Learned estimates of DFT results for possibly hypothetical materials (not simulated directly).

| crystal | space group | system | method | remark | result |
|---|---|---|---|---|---|
| Ag$_2$SrS$_2$ | I4$_1$/amd, tetragonal | - | ML-r2SCAN+rVV10 | without LO-TO splitting | top optical phonon 336 cm-1 |
| Fe$_2$Ti$_3$ | P4/mmm, tetragonal | - | ML-r²SCAN | - | plasma frequency 3.22 eV |
| Cu$_2$Sr | Fd-3m, cubic | - | ML-r²SCAN | - | phonon-limited resistivity at 300 K 17.5 μΩ cm |
| MoZnPt$_2$ | P2$_1$, monoclinic | (120)-oriented surface | ML-r2SCAN+rVV10 | - | work function 4.93 eV |
| AlMgY$_3$S$_7$ | P6$_3$, hexagonal | - | ML-r²SCAN | - | electronic permittivity 5.97 |
| MoPt$_2$Si$_3$/silicon(100) interface | - | - | ML-r²SCAN | - | interface energy 0.76 J/m² |
| Ti$_2$YTlO$_6$ | Pmn2$_1$, orthorhombic | (021)-oriented surface | ML-r²SCAN | - | ionization energy 5.87 eV |
| RuMo$_4$Ni$_3$Co$_{21}$V$_5$ | Cmmm, orthorhombic | - | ML-r²SCAN | - | plasma frequency 2.41 eV |
| ordered Zr$_{0.5}$Ti$_{0.5}$Ir | Cmcm, orthorhombic | (011)-oriented surface | ML-RPBE | - | adsorption energy of N by RPBE -1.17 eV |
| amorphous Mg$_{39.2}$B$_{9.8}$O$_{45.4}$N$_{5.6}$ | - | - | ML-r2SCAN+rVV10 | a learned potential made the glass | density 2.79 g/cm³ |
| Sc2Se3 | C2/m | Co on Sc's site | ML-HSE | further charges may be stable | transition level above valence band (+1/0) 0.01 eV |
| barium(110)/B-terminated aluminium diboride-type scandium diboride (0001) interface | - | - | ML-r2SCAN+rVV10 | this method failed a lab check | work of separation 3.11 J/m² |
| interface of Zn$_{0.625}$Mg$_{0.375}$S$_{0.125}$Te$_{0.875}$ with Hg$_{0.4375}$Cd$_{0.125}$Mg$_{0.4375}$Se (substrate: GaSb(110)) | - | - | ML-HSE06+SOC | this method failed a lab check | hole barrier from the first layer into the second 0.53 eV |
| C$_{18}$H$_{18}$Bi$_2$Br$_6$S$_4$ | P-1, triclinic | - | ML-r2SCAN+rVV10 | - | energy of formation -0.14 eV/atom |
| amorphous Hf-Nb-Zr-O (cation ratio Hf:Nb:Zr = 48:29:23) | - | - | ML-r2SCAN with HSE06's shift | a learned potential made the glass; this method failed a lab check | predicted Tauc gap 4.39 eV |
| Tl$_2$TiAs$_2$ | Cmcm, orthorhombic | - | ML-r²SCAN | - | energy of formation -0.39 eV/atom |
| ScIr$_2$/zinc telluride (110) interface | - | - | ML-r²SCAN | - | interface energy 0.47 J/m² |
| Ca$_2$BaGe$_3$O$_9$ | P-1, triclinic | - | ML-r²SCAN | - | predicted band gap 4.05 eV |
| RbTaO$_3$ (rubidium tantalate) | P4mm, tetragonal | - | ML-r²SCAN | - | electronic permittivity 4.16 |
| gallium(010)/CrB-type tantalum monoboride (101) interface | - | - | ML-r2SCAN+rVV10 | this method failed a lab check | work of separation 2.94 J/m² |
| amorphous Sr$_{53.5}$O$_{32.6}$N$_{14}$ | - | - | ML-r2SCAN+rVV10 | a learned potential made the glass | formation energy -2.02 eV/atom |
| Cr$_3$BMo$_2$O$_{12}$ | P4$_2$/mnm, tetragonal | - | ML-r2SCAN+U | - | mean electron mass 2.37 m_e |
| InHfSc$_{14}$ | P4/mmm, tetragonal | - | ML-r²SCAN | - | energy of formation -0.01 eV/atom |
| In$_2$TeS$_2$ | I4$_1$md, tetragonal | - | ML-r²SCAN | - | electronic permittivity 5.47 |
| amorphous Zn47W22Mg18Sb13 oxide | - | - | ML-r²SCAN | a learned potential made the glass | static dielectric constant 13.2 |
| Ga dissolved in Rh at 500 K | - | - | ML-r²SCAN | - | free energy of segregation to grain boundaries -0.33 eV |
| Mo$_2$Cu$_7$Co$_{17}$Fe$_2$S$_8$O$_{32}$ | P-1, triclinic | - | ML-r2SCAN+U | - | mean electron mass 5.7 m_e |
| amorphous germanium-antimony-tellurium-selenium (32 at.% Ge, 19 at.% Sb, 28 at.% Te and 21 at.% Se) | - | - | ML-r2SCAN+D3 | a learned potential made the glass | formation energy -0.01 eV/atom |
| CoY$_2$BaO$_5$ | P4/mbm, tetragonal | - | ML-r²SCAN | - | mean linear thermal expansion at 300 K 11.9 ppm/K |
| R-3m LaCuO2(01-12) on Fm-3m YN(100) | - | - | ML-r2SCAN+rVV10 with HSE06 band edges | - | valence offset (film less substrate) -1.51 eV |
| α-chromium | - | dilute solid solution of silver | ML-r²SCAN | - | heat of solution from its element 1.91 eV |
| amorphous B56Hf30P14 oxide | - | - | ML-r2SCAN+rVV10 | a learned potential made the glass | formation energy -2.89 eV/atom |